# A fitted model's guesses for known or invented materials (not simulated directly)

## amorphous Sn50Ge50 oxide
ML-r²SCAN+rVV10 results
remark: a learned potential made the glass
Young's modulus E: 87 GPa

## melt-quenched amorphous Co15Ta12Si73
ML-r2SCAN results
remark: a learned potential made the glass; the modulus is about 15% above a fully relaxed glass's
Young's modulus E: 135 GPa

## amorphous Si42As22Se36
ML-r²SCAN+rVV10 results
remark: a learned potential made the glass
Young's modulus E: 32.1 GPa

## amorphous Co52Fe17B31
ML-r2SCAN results
remark: a learned potential made the glass; the modulus is about 15% above a fully relaxed glass's
Young's modulus E: 205 GPa

## melt-quenched amorphous Al11B89 (3.102 g/cc)
ML-r²SCAN+rVV10 results
remark: a learned potential made the glass
Young's modulus E: 506 GPa

## a-Fe76B13P11
ML-r2SCAN results
remark: a learned potential made the glass; the modulus is about 15% above a fully relaxed glass's
Young's modulus E: 160 GPa

## amorphous Si67Ti18P15 oxide
ML-r²SCAN+rVV10 results
remark: a learned potential made the glass
Young's modulus E: 61 GPa

## a-Fe77B13P10
ML-r2SCAN results
remark: a learned potential made the glass; the modulus is about 15% above a fully relaxed glass's
Young's modulus E: 160 GPa